README: all listed values are machine-learned estimates of what the stated method would give and should not be cited as calculations or measurements. Some random noise has been added.

Entry for a single P atom replacing Ge at the boundary between Ge(001) and a film of W (remark: an idealized interface): ML-estimated r2SCAN segregation energy (negative when the best interface site is more stable than a site inside the semiconductor) = -1.89 eV.
For reference, the ML-estimated r2SCAN segregation energy (energy change on moving the dopant from inside the semiconductor to its most stable interface site) for the La (fcc)/SiGe(001) interface with Zn at an interstitial site (remark: an idealized interface) is about -2.60 eV.
Estimated interfacial dopant segregation energy for the CoSi (FeSi type)/Ge(001) interface with C substituting for Ge (remark: an idealized interface) (ML-estimated r2SCAN): -1.1 eV.
For reference, the ML-estimated r2SCAN best-site segregation energy for a single B atom replacing Si at the interface of TaGe2 on Si(110) (remark: an idealized interface) is -0.69 eV.
ML-estimated r2SCAN | interstitial Nb at the boundary between Ge(001) and a film of RuB2 (relaxed from COD 1510818) (remark: an idealized interface) | dopant segregation energy (best interface site relative to the semiconductor interior, negative if the interface is preferred) | about -1.1 eV
[ML-estimated r2SCAN] The interfacial segregation energy for substitutional Ge on the Si site at the interface of Si(001) with an overlayer of amorphous SnO2 (remark: an idealized interface; a learned potential made the glass) is about 0.0 eV.
Property: bulk-to-interface transfer energy (dopant energy at the best interface site minus that in the semiconductor); system: one F atom in an interstitial position at the interface that Si(110) forms with GdSi (FeB type) (remark: an idealized interface); ML-estimated r2SCAN value: about -3.32 eV.
For an extra Ag atom between lattice sites at an interface site in the ScNiSi/Si(001) stack (remark: an idealized interface), we find the ML-estimated r2SCAN interface segregation energy (lowest-energy interface site minus semiconductor bulk site) to be -2.2 eV.
Going by ML-estimated r2SCAN, the segregation energy (energy change on moving the dopant from inside the semiconductor to its most stable interface site) for an extra H atom between lattice sites at the interface that Si(110) forms with LaSn3 (remark: an idealized interface) should be about -1.5 eV.
Applied to an interface between Zr6FeAl2 (relaxed from COD 8104156) and Si(001) containing substitutional S (remark: an idealized interface), ML-estimated r2SCAN gives the segregation energy (minimum dopant energy over interface sites minus its energy within the semiconductor) as -3.8 eV.
